{"compound": "Nb2Ni", "space_group": "No. 136", "system": "(110)-oriented surface", "method": "ML-r²SCAN", "surface energy σ [J m-2]": 2.60}
{"compound": "Pr2Au4P3", "space_group": "No. 119", "system": "(114)-oriented surface", "method": "ML-r²SCAN", "surface energy σ [J m-2]": 0.79}